Please note that all values here are machine-learned estimates of the indicated method's results, not actual calculations or measurements. Some random noise has been added.

Next is As substituting for O in the first coordination shell of Ti substituting for Sn in litharge-type SnO, where ML-HSE06 puts the binding energy (cost of moving the two defects far apart, all species neutral) at 0.61 eV.
Based on ML-r2SCAN, the relaxed work of separation (cost per unit area of detaching the film, with the impurity on the more favourable face) for WSi2(001) (molybdenum disilicide structure) coated with Ag(001), with B at a coverage of 0.91 ML at the boundary (remark: not checked against measurements) is estimated at 1.18 J/m².
At the ML-r2SCAN level, the segregation energy (dopant energy at the best interface site minus that inside the semiconductor) for the Zr_i defect sitting between the TaGe2 (CrSi2 type) film and the Si(110) surface (remark: an idealized interface) is -2.96 eV.
The ML-HSE06 defect-pair binding energy (all species neutral, positive for attraction) for the nearest-neighbour pair of substitutional H on the O site and a single Ag atom replacing Zr in zircon, ZrSiO4 is about 2.50 eV.
What does ML-r2SCAN give for the solute segregation energy (energy with the dopant at its preferred interface site less that with it in the semiconductor) of substitutional B on the Si site at the interface of Si(110) with an overlayer of FeCo2Si (Heusler type) (remark: an idealized interface)? -0.3 eV.
Going by ML-r2SCAN, the interfacial dopant segregation energy for the PtSn (relaxed from COD 1539840)/Si(110) interface with an extra Ru atom between lattice sites (remark: an idealized interface) should be -1.9 eV.
For the neutral binding energy (referenced to the two isolated neutral defects, positive if pairing is favoured) for the first-neighbour pair formed by Se substituting for O and the Ga_Hf substitutional defect in Hf0.5Zr0.5O2 in hafnia's polar orthorhombic form, with Hf and Zr in alternate (001) planes, the ML-HSE06 value is about 2.06 eV.
For a system consisting of interstitial Fe sitting between the amorphous HfO2 film and the Si3Ge(001) surface (remark: an idealized interface; a learned potential made the glass), the ML-r2SCAN bulk-to-interface segregation energy is 0.41 eV.
